Properties predicted by machine learning for possibly hypothetical materials (not simulated directly):

We ran ML-r2SCAN on (TiO2)0.72(HfO2)0.28 glass (remark: a learned potential made the glass) and found that its static relative permittivity εr is 27.0.
When 50ZrO2·31GeO2·19BaO glass is calculated with ML-r2SCAN (remark: a learned potential made the glass), the static relative permittivity εr is 15.1.